{"formula": "ZnCu5Y6", "sg": "Cmmm, #65", "xc": "ML-r2SCAN", "bulk modulus [GPa]": 74}
{"formula": "TaCr2/ZnTe (001) Schottky junction", "xc": "ML-r2SCAN with HSE06 band edges", "remark": "this method failed a lab check", "electron barrier [eV]": 1.35}
{"formula": "Al4CoB2O10(10-1) surface", "sg": "P2_1/c, #14", "case": "from the bulk band edges", "xc": "ML-HSE06", "ionization potential [eV]": 7.29}
{"formula": "SnBaTeO6", "sg": "P312, #149", "xc": "ML-PBEsol+U", "electronic permittivity": 3.39}
{"formula": "amorphous germanium-silicon-arsenic-sulfur (12 at.% Ge, 8 at.% Si, 39 at.% As and 41 at.% S)", "xc": "ML-r2SCAN+D3", "remark": "a learned potential made the glass", "formation energy [eV/atom]": -0.17}
{"formula": "TiRaO3(210) surface", "sg": "P4mm, #99", "xc": "ML-r2SCAN+rVV10", "ionization potential [eV]": 5.30}
{"formula": "TaSc2P3", "sg": "R3, #146", "xc": "ML-r2SCAN", "bulk modulus [GPa]": 127}
{"formula": "AlFe3Ti3Sb3(112) surface", "sg": "Imm2, #44", "xc": "ML-r2SCAN", "ionization potential [eV]": 4.33}
{"formula": "K2CO3", "sg": "C2/c", "case": "N on O's site", "xc": "ML-r2SCAN with HSE06 band edges", "remark": "further charges may be stable", "transition level above valence band (0/-1) [eV]": 3.41}
{"formula": "InNb9Mg2", "sg": "Pnnm, #58", "xc": "ML-r2SCAN", "energy of formation [eV per atom]": 0.04}
{"formula": "TcRb6P4(10-12) surface", "sg": "P6_3mc, #186", "xc": "ML-r2SCAN", "work function [eV]": 1.75}
{"formula": "AlNb2Y", "sg": "Pmma, #51", "xc": "ML-r2SCAN, quasi-harmonic to first order", "mean linear thermal expansion at 300 K by r2SCAN [10⁻⁶/K]": 8.9}
{"formula": "In0.25Ga0.75Sb/Al0.5625Ga0.4375Sb on InAs(110)", "xc": "ML-HSE06 + spin-orbit coupling", "remark": "this method failed a lab check", "electron barrier from the first layer into the second [eV]": 0.39}
{"formula": "TiGa3/GaN (000-1) Schottky junction", "xc": "ML-r2SCAN with HSE06 band edges", "remark": "this method failed a lab check", "electron barrier [eV]": 0.46}
{"formula": "MoN2", "sg": "P2_1, #4", "xc": "ML-r2SCAN+U", "shear modulus [GPa]": 200}
{"formula": "Nb2AlBaNaSi3O12", "sg": "P2_1, #4", "xc": "ML-r2SCAN+U", "energy of formation [eV per atom]": -3.02}
{"formula": "LiSn9PPbO22", "sg": "P-1, #2", "xc": "ML-r2SCAN+U", "remark": "without LO-TO splitting", "top optical phonon [cm⁻¹]": 875}
{"formula": "amorphous Al19.8Si11.2Ta3.6Ti1.4O64", "xc": "ML-r2SCAN", "remark": "a learned potential made the glass", "predicted gap with tail states [eV]": 3.46}
{"formula": "Ca (111)/Zr-terminated CaZrO3 (010) interface", "xc": "ML-r2SCAN+rVV10 with HSE06 band edges", "electron barrier [eV]": 0.77}
{"formula": "a-SiO2/(Ti,W)O_x/a-HfO2 (Ti:W = 75:25 in the interlayer)", "xc": "ML-r2SCAN", "remark": "a learned potential made the glass; this method failed a lab check; the HfO2 is largely crystalline", "threshold shift [V]": -0.150}
{"formula": "RuRh3O6(0001) surface", "sg": "R3, #146", "xc": "an ML model of the study of adsorption in HSE06+D4 (starting from r2SCAN's structures)", "adsorption energy of H by HSE06+D4 [eV]": -0.92}
{"formula": "Ni (001)/WO3 (−101) interface", "xc": "ML-r2SCAN+rVV10 with HSE06 band edges", "electron barrier [eV]": 0.01}
{"formula": "Pd5MgP", "sg": "P4/mmm, #123", "case": "pair of Mg_Pd and Pd_Mg antisite defects, charge: 0", "xc": "ML-r2SCAN", "energy to exchange two nearby atoms [eV]": 1.70}
{"formula": "Pnma Cs2S (001)/Fd-3m Si (100) junction", "xc": "ML-r2SCAN+rVV10", "remark": "this method failed a lab check", "work of separation [J/m²]": 0.94}